Estimated by a model fitted to DFT

film of LaMg2(110) on HgIn(11-20) by surrogate r2SCAN+rVV10 → work of separation per unit area 2 J m-2
film of copper(001) on BaO-terminated barium zirconate (001) by surrogate r2SCAN+rVV10 (remark: this method failed a lab check: a work of adhesion's change between two substrates) → interface separation energy 0.8 J m-2